Output of a DFT surrogate for possibly hypothetical materials (not first-principles results).

| Compound | Space group | Theory | Predicted bandgap energy [eV] |
|---|---|---|---|
| Nb<sub>6</sub>Sc<sub>9</sub>H<sub>15</sub>N<sub>20</sub> | P2<sub>1</sub>2<sub>1</sub>2, #18 | ML-r2SCAN meta-GGA | 0.3 |
| Pd<sub>2</sub>Sb<sub>3</sub>Se | Pmma, #51 | ML-r²SCAN+rVV10 | 0.0 |